{"compound": "Ga₀.₃₇₅Al₀.₆₂₅As/Ga₀.₁₂₅In₀.₈₇₅P, pseudomorphic on InP(001)", "method": "ML-HSE06 with spin–orbit coupling", "remark": "this method failed a lab check", "CBO (second layer relative to the first layer) [eV]": -0.4}
{"compound": "Sb16Te4Se5S15", "space_group": "C2/c", "method": "ML-r2SCAN and r2SCAN+rVV10", "static dielectric constant": 86}
{"compound": "triclinic lithium thallium fluoride (LiTl₄F₅)", "space_group": "#2", "method": "ML-HSE06 hybrid DFT", "optical permittivity ε_opt": 3.8}
{"compound": "monoclinic ScAg₁₂Sb₃Se₁₂", "space_group": "#8", "method": "ML-r2SCAN meta-GGA", "remark": "without LO-TO splitting", "maximum zone-center phonon frequency (no LO-TO splitting) [1/cm]": 254}